Output of a DFT surrogate

Formula	Method	Remark	Estimated optical gap E_opt from Tauc extrapolation [eV]
melt-quenched amorphous Ga–In–Ge–Se (23 at.% Ga, 11 at.% In, 22 at.% Ge and 44 at.% Se)	ML-r2SCAN with HSE06's shift	a learned potential made the glass; this method failed a lab check	0.8
melt-quenched amorphous B0.71Si0.18Ca0.07P0.04Ox	ML-r2SCAN with HSE06's shift	a learned potential made the glass; this method failed a lab check	7.6
melt-quenched amorphous Ge0.38Si0.29Al0.27Sr0.06Ox	ML-r2SCAN with HSE06's shift	a learned potential made the glass; this method failed a lab check	5.1
amorphous Hf69Ti26Fe5 oxide	ML-r2SCAN with HSE06's shift	a learned potential made the glass; this method failed a lab check	4.2
melt-quenched amorphous Sn–P–Te–Se (36 at.% Sn, 9 at.% P, 32 at.% Te and 23 at.% Se)	ML-r2SCAN with HSE06's shift	a learned potential made the glass; this method failed a lab check	0.6
melt-quenched amorphous Si-Ta-O-N (cation ratio Si:Ta = 50:50, N/(N+O) = 0.49)	ML-r2SCAN with HSE06's shift	a learned potential made the glass; this method failed a lab check	3.4
melt-quenched amorphous Ge–As–S (24 at.% Ge, 21 at.% As and 55 at.% S)	ML-r2SCAN with HSE06's shift	a learned potential made the glass; this method failed a lab check	2.0
melt-quenched amorphous Mo–Se (9 at.% Mo and 91 at.% Se)	ML-r2SCAN with HSE06's shift	a learned potential made the glass; this method failed a lab check	1.4
melt-quenched amorphous Y-O-N (N/(N+O) = 0.65)	ML-r2SCAN with HSE06's shift	a learned potential made the glass; this method failed a lab check	2.7
amorphous S91Si9 oxide	ML-r2SCAN with HSE06's shift	a learned potential made the glass; this method failed a lab check	6.3
melt-quenched amorphous Si0.52La0.27Al0.21Ox	ML-r2SCAN with HSE06's shift	a learned potential made the glass; this method failed a lab check	6.5
amorphous B77Al23 oxynitride with 71% N	ML-r2SCAN with HSE06's shift	a learned potential made the glass; this method failed a lab check	4.6
melt-quenched amorphous Hf–Bi–S (45 at.% Hf, 15 at.% Bi and 40 at.% S)	ML-r2SCAN with HSE06's shift	a learned potential made the glass; this method failed a lab check	2.2
melt-quenched amorphous Si0.64Ta0.28Zn0.08Ox	ML-r2SCAN with HSE06's shift	a learned potential made the glass; this method failed a lab check	5.3
melt-quenched amorphous Hf0.42Nb0.25Ti0.23Sc0.1Ox	ML-r2SCAN with HSE06's shift	a learned potential made the glass; this method failed a lab check	4.3
amorphous Ta65Ti26Bi5In4 oxide	ML-r2SCAN with HSE06's shift	a learned potential made the glass; this method failed a lab check	4.3